Surrogate-model predictions

I41/amd CaCrO4(110) on Pna21 MgSiN2(100) / ML-predicted r2SCAN+rVV10 / interface separation energy 1.2 J/m²